Surrogate-model predictions.

With ML-r2SCAN, we obtain for SiGe (110) with an ErPt3 overlayer an interface energy of -0.16 J/m². Calculations on Nb5Si3 on SiGe(110) with ML-r2SCAN yield an interface energy of 1.38 J/m².